Surrogate-model predictions

| Compound | Theory | Remark | Work of separation W_sep [J m⁻²] |
|---|---|---|---|
| P6₃/mmc Ti₂AlN(0001) deposited on P6₃/mmc K₃Sb(0001) | ML-estimated r2SCAN+rVV10 | this method failed a lab check: work of separation | 0.84 |